formula  symmetry  system  method  remark  result
triclinic C₃₅H₃₀BrFN₄O₄  P1  -  ML-r2SCAN+rVV10  -  estimated band gap E_g 2.74 eV
Sc2WO6  P42/mnm  F on O's site, in the growth that favours it most  ML-r2SCAN with HSE06 band edges  further charges may be stable  formation energy ΔE_f with the Fermi level at the center of the bandgap -0.68 eV
bcc Mo  -  dilute solid solution of hafnium  ML-DFT (r2SCAN)  -  heat of solution with respect to the pure elemental solute -0.46 eV
amorphous ZnO–GeO₂–WO₃ (65 mol% ZnO, 19 mol% GeO₂, 16 mol% WO₃)  -  -  ML-r2SCAN with HSE06's shift  a learned potential made the glass; this method failed a lab check  estimated optical band gap E_g from the Tauc plot 3.74 eV
hexagonal Ba₃La₂Sb₄  P6₃/mcm  -  ML-DFT (r2SCAN)  -  formation enthalpy -1.37 eV atom⁻¹
tetragonal Nb₅Mo₄  I4/mmm  -  ML-DFT (r2SCAN)  -  plasma energy ħω_p 6.94 eV
tetragonal Mn₆CoSi (100) surface  P4/mmm  -  ML-RPBE  -  RPBE adsorption energy of S -2.36 eV
amorphous As23Si28S49  -  -  ML-r2SCAN+D3  a learned potential made the glass  formation energy per atom (ΔE_f) -0.38 eV atom⁻¹
Na3TaF8  C2/c  -  ML-DFT (r2SCAN)  without LO-TO splitting  top zone-centre optical mode 639 1/cm
film of Pd (001) on Li₂CO₃ (001)  -  -  ML-r2SCAN+rVV10 with HSE06 band edges  -  Φ_Bn 4.31 eV
orthorhombic RaCl₂  Pbca  at 300 K  ML-r2SCAN+rVV10  -  κ_lat without phonon-isotope scattering 1.15 W/(m K)
orthorhombic Au₃GeSb₂  Immm  -  ML-r2SCAN+rVV10  -  formation enthalpy 0.05 eV atom⁻¹